Machine-learning estimates, not calculations

Formula  Symmetry  System  Method  Remark  Result
wurtzite AlN  -  nearest-neighbour configuration of Sn at a site normally held by Al and B occupying one Al site  ML-predicted HSE06  -  energy gain upon B_Al(+1) + Sn_Al(+1) → B_Al–Sn_Al(+2) -0.33 eV
wurtzite GaN  P63mc  complex of Hf at a Ga site and a Ni atom at an interstitial site  ML-estimated HSE06  -  energy released by the reaction Hf_Ga(+1) + Ni_i(+2) → Hf_Ga–Ni_i(+3) -1.09 eV
InGaZnO4  P2/m  Sn_Ga-Ta_In complex, an ordered alloy  estimated HSE06  -  binding energy for E_F pinned at mid-gap -0.47 eV
zinc-blende InP  -  Cd_In-F_i complex  ML-estimated HSE06  shallow levels aren't counted  transition level below conduction band (0/-2) 0.62 eV
cubic Sc2O3  Ia-3  one B atom in place of a host Sc atom with a vacancy left by a missing Sc atom as its nearest neighbour  surrogate HSE06  shallow levels aren't counted  +1/0 level below the conduction band minimum 4.62 eV
monoclinic HfO2  -  1NN complex of Mo occupying one Hf site with a single S atom replacing O  ML-predicted HSE06  shallow levels aren't counted  -3/-4 level, VBM-referenced 5.64 eV
zinc-blende SiGe  -  nearest-neighbour pair of Ga on the Si sublattice and substitutional Sr on the Ge site, an ordered alloy  estimated HSE06  shallow levels aren't counted  charge transition level (+1/0) below the conduction band minimum 0.85 eV
SiC  P63mc  nitrogen migration by the interstitial mechanism, 4H, charge +2  ML-r2SCAN  -  diffusion barrier 2.25 eV
BN  F-43m  nearest-neighbour pair of O occupying one N site and substitutional Ga on the N site  ML-HSE06  shallow levels aren't counted  transition level above valence band (+1/0) 2.44 eV
zinc-blende GaSb  -  interstitial Ru in charge state +4  ML-HSE06  -  migration barrier 1.54 eV
diamond  -  complex of the Cu_C substitutional defect and the Si_C substitutional defect at nearest-neighbour separation  ML-estimated HSE06  -  fixed-charge binding energy for Cu_C(+1) + Si_C(0) → Cu_C–Si_C(+1) 1.52 eV
theta-Al2O3  -  Ag_Al-O_Al complex  estimated HSE06  -  binding energy (positive if they attract) (Fermi level at the valence band's top) 0.45 eV